Learned estimates of DFT results for real and hypothetical materials

According to ML-DFT-HSE06, CsNaThCl6 (cesium sodium thorium chloride) (space group P-31c) has a high-frequency dielectric constant of 2.4. At the ML-DFT-r2SCAN level, the (010) surface of Nb2MnB2 (space group Immm) shows a WF of 4.1 eV. At the ML-HSEsol level, CuHgMgScS4 (space group P2/m) shows an ε(0) of 16. At the ML-r2SCAN+rVV10 with HSE06 band edges level, the Ca-terminated CaZrO3 (010)/Au (111) interface shows a Schottky barrier height for electrons of 3.0 eV. According to ML-r2SCAN with HSE06's shift, amorphous Nb0.84Bi0.16O2.34 (remark: a learned potential made the glass; this method failed a lab check) has an estimated band gap energy by the Tauc method of 4.0 eV. According to ML-r2SCAN+rVV10 with HSE06 band edges, a CaO2H2 (0001)/SiO2 (110) [I-42d] heterostructure has a VBO (CaO2H2 − SiO2) of 1.3 eV. According to ML-r2SCAN+rVV10, SbZr3Se8 (space group P-6m2) has a shear modulus of elasticity of 17 GPa. According to ML-r2SCAN with HSE06 band edges, a film of PtSn2 on Si (001) (remark: this method failed a lab check) has a Schottky barrier height for electrons of 0.7 eV. At the ML-r2SCAN+rVV10 level, a La2O2S (0001)/InP (111)B junction (remark: this method failed a lab check) shows a work of interfacial separation of 0.9 J m⁻². At the ML model of a dielectric-dependent hybrid+SOC level, β-Al0.5In0.25Ga1.25O3/β-Al0.5Ga1.5O3 on β-Al1.25In0.5Ga0.25O3(001) (remark: this method failed a lab check) shows a CBO (β-Al0.5Ga1.5O3 − β-Al0.5In0.25Ga1.25O3) of 0.2 eV. According to ML-r2SCAN+rVV10 with HSE06 band edges, the ZrSiO4 (100)/Co (0001) interface has a Schottky barrier height for electrons of 2.1 eV. At the ML-DFT-r2SCAN level, the (310) facet of NiPt4Ga intermetallic (space group Cmmm) shows a WF of 5.2 eV. At the ML-r2SCAN+rVV10 level, the (100) facet of Ag2Mg3Br8 (silver magnesium bromide) (space group C2/m) shows an ionisation energy of 6.7 eV. According to ML-r2SCAN+rVV10, amorphous Sr0.82Hf0.18O1.18 (remark: a learned potential made the glass) has a formation energy of -3.2 eV per atom. At the ML-DFT-r2SCAN level, H in Mo at 900 K shows a GB segregation free energy of -0.8 eV. According to ML-r2SCAN+rVV10 with HSE06 band edges, Fd-3m Ag2MoO4(111) on R3m InGaZnO4(11-20) has a VBO (Ag2MoO4 − InGaZnO4) of 0.7 eV. According to ML-DFT-r2SCAN, In2AlP2N (space group Pca21) (at 300 kelvin) has a κ_lat without phonon-isotope scattering of 29 W m-1 K-1. According to an ML model of a learned potential, amorphous As22N18Si10Te20S30 has a ρ of 3.7 g/cc. At the ML-DFT-HSE06 level, the (31-1) facet of Mn2Zr3O8 (manganese zirconium oxide) (space group C2/m) (from the bulk band edges) shows an ionisation energy of 6.5 eV. According to ML-DFT-r2SCAN, the (02-21) facet of Pt4ZnSi3 (platinum zinc silicide) (space group R3) has a specific surface energy of 1.0 J m⁻². At the ML-r2SCAN+rVV10 level, amorphous B68As32 oxynitride with 48% N (remark: a learned potential made the glass) shows a formation energy of -1.4 eV per atom. According to ML-r2SCAN+rVV10, the (100) surface of CsAsSb2 (space group Pna21) has an ionisation energy of 3.5 eV. At the ML-r2SCAN+rVV10 level, the Cu (110)/monolayer HfS2 junction shows a rigid work of separation of 1.1 J m⁻². At the ML-r2SCAN+rVV10 level, a ScPd3 (110)/InGaAs2 (100) [zincblende (110)] junction (remark: this method failed a lab check) shows a work of interfacial separation of 2.5 J m⁻². According to ML-DFT-r2SCAN, the (100) facet of Sc2TiAu6Al3 intermetallic (space group I4/mmm) has a WF of 4.3 eV. At the ML-HSE06, on the structure from r2SCAN level, AgPaPSe (space group P3m1) shows an ε_∞ (HSE06) of 13. According to ML-HSEsol, anti-PbCl2-type Cs2Se has an ε(0) of 9. According to ML-DFT-r2SCAN, LiTaWN4 (lithium tantalum tungsten nitride) (space group Pmn21) has an estimated electronic band gap of 1.5 eV. At the ML-r2SCAN+rVV10 level, a neutral Bi vacancy in BiAsSe3 (space group Pnma) (Bi-rich) shows an E_form of 2.4 eV. According to ML-r2SCAN+rVV10, the (010) surface of Y2SnS4 (space group C2/m) has a specific surface energy of 0.5 J m⁻². At the ML-DFT-PBEsol level, Y2InGe2 (yttrium indium germanide) (space group Cmmm) shows a ρ(300 K) of 34 μΩ cm. According to ML-r2SCAN+rVV10, the AgSbS (021) surface (space group Pnma) has an ionisation energy of 5.0 eV.